Machine-learning estimates, not calculations

The Cu-on-Hf substitution directly beside a single Al atom replacing Hf in monoclinic HfO2 was studied in ML-predicted HSE06 (remark: shallow levels aren't counted), where its thermodynamic charge transition level (-3/-4) from the valence band equals 3.42 eV.
An interstitial O atom adjacent to substitutional Be on the Al site in α-Al2O3 was studied in surrogate HSE06, where its fixed-charge binding energy (q = -1) equals 0.65 eV.
Within ML-estimated HSE06, a C interstitial paired with interstitial H in zinc-blende GaAs is found to have a binding energy (positive if they attract) (C_i(0) + H_i(+1) → C_i–H_i(+1)) of 1.4 eV.
Si on the C sublattice immediately neighbouring Na at an interstitial site in 4H-SiC (space group P63mc) was studied in estimated HSE06, where its binding energy (positive if they attract) (Si_C(0) + Na_i(+1) → Si_C–Na_i(+1)) equals 0.27 eV.
Li in place of one Ga atom paired with an O interstitial in wurtzite GaN was studied in ML-predicted HSE06, where its complex binding energy, Li_Ga(0) + O_i(0) → Li_Ga–O_i(0) equals 2.05 eV.
Within ML-predicted HSE06, the nearest-neighbour pair of one Nb atom in place of a host Ga atom and the Cu interstitial in beta-Ga2O3 (space group C2/m) (remark: shallow levels aren't counted) is found to have a position of the +3/+2 level above the VBM of 2.42 eV.
Fe on Zr's site next to interstitial Co in Hf0.5Zr0.5O2 in hafnia's polar orthorhombic form, with Hf and Zr in alternate (001) planes was studied in ML-estimated HSE06, where its charge-conserving binding energy for Fe_Zr(-2) + Co_i(0) → Fe_Zr–Co_i(-2) equals 0.69 eV.
Within ML-estimated HSE06, gallium on the silicon site paired with substitutional sodium on the silicon sublattice in α-quartz SiO2 (remark: shallow levels aren't counted) is found to have a -1/-2 charge-state transition energy above the VBM of 3.01 eV.
Within estimated HSE06, a complex of P substituting for N and Sc at a Si site in orthorhombic Si2N2O is found to have a binding energy (positive if they attract) (P_N(+2) + Sc_Si(+1) → P_N–Sc_Si(+3)) of 3.29 eV.
Within estimated HSE06, I substituting for O paired with the S_O substitutional defect at nearest-neighbour distance in monoclinic ZrO2 is found to have a pair binding energy at total charge -1 of 0.66 eV.
A complex of an empty N lattice site and one Mn atom in place of a host Al atom at nearest-neighbour separation in wurtzite AlN was studied in ML-estimated HSE06 (remark: shallow levels aren't counted), where its position of the -1/-2 level above the VBM equals 5.11 eV.